Predictions of a model fitted to DFT for known or invented materials (not first-principles results):

Crystal & Symmetry & Method & Ionisation energy [eV] \\
\hline
CsSr$_{7}$P$_{3}$N$_{9}$F$_{3}$(001) surface & P2$_{1}$, #4 & ML-r2SCAN+rVV10 & 1.89 \\